Learned estimates of DFT results for possibly hypothetical materials.

We ran ML-r²SCAN on Ca3MgGe2O8 in P21/c and found that its high-frequency dielectric constant ε_∞ is 3.20. When trigonal Zn2CdAs2 in P3m1 is calculated with ML-r²SCAN, the hole effective mass is 0.37 m_0. When the (100) facet of triclinic Y2HfMn2Al4Sn in P1 is calculated with ML-r²SCAN, the work function is 3.96 eV. We ran ML-r2SCAN with HSE06 band edges on AuIn2 on InAlP2(001) (remark: this method failed a lab check) and found that its electron barrier height is 1.32 eV. We ran ML-r²SCAN on amorphous Si28.6Y5.7Al3.8O42.7N19.2 (remark: a learned potential made the glass) and found that its E_form is -2.41 eV per atom. We ran ML-r2SCAN+rVV10 with HSE06 band edges on a Te-for-Se substitution in rhombohedral Y2Se2S in R3m (at the defect's most favorable μ limit) (remark: further charges may be stable) and found that its defect formation enthalpy with the Fermi energy at midgap is 0.23 eV. We ran ML-r²SCAN on K2Ti3O7 in P21/m (remark: without LO-TO splitting) and found that its maximum zone-center phonon frequency (no LO-TO splitting) is 900 cm^-1. We ran ML-r2SCAN+U on hexagonal Ti13O22 in P-6m2 and found that its E_form is -3.24 eV per atom.